## LiMg3Ti9Cu3Ni8 [P4mm]
ML-r²SCAN results
resistivity times mean free path along best axis: 13 ×10⁻¹⁶ Ω m²